Estimates for ideal, clean interfaces

* Zr$_{3}$AlN(001)/Na$_{2}$PtO$_{2}$(010): estimated r²SCAN+rVV10 (remark: this method failed a lab check: work of separation) work per unit area to separate the interface into two free surfaces 1.74 J m⁻²
* Nb(110)/In(101): estimated r²SCAN+rVV10 work per unit area to separate the interface into two free surfaces 2.71 J m⁻²
* La(111) on In2O3(0001) (corundum structure): estimated r²SCAN+rVV10 (remark: this method failed a lab check: a work of adhesion's change between two substrates) reversible work per unit area to separate the interface into two free surfaces 3.14 J m⁻²
* MnPd(110)/Sr$_{2}$SnS$_{4}$(010): estimated r²SCAN+rVV10 (remark: this method failed a lab check: work of separation) work per unit area to separate the interface into two free surfaces 1.21 J m⁻²
* TaAs$_{2}$(20$\bar{1}$)/Ni$_{3}$C(10$\bar{1}$4): estimated r²SCAN+rVV10 work per unit area to separate the interface into two free surfaces 3.23 J m⁻²
* Zr$_{3}$AlN(001)/Ta$_{2}$C(01$\bar{1}$1): estimated r²SCAN+rVV10 work per unit area to separate the interface into two free surfaces 3.53 J m⁻²
* NdSe(100)/Pt$_{2}$Si$_{3}$(10$\bar{1}$0): estimated r²SCAN+rVV10 work per unit area to separate the interface into two free surfaces 1.72 J m⁻²
* Ti(0001)/Ni$_{2}$Ge(101): estimated r²SCAN+rVV10 work per unit area to separate the interface into two free surfaces 4.48 J m⁻²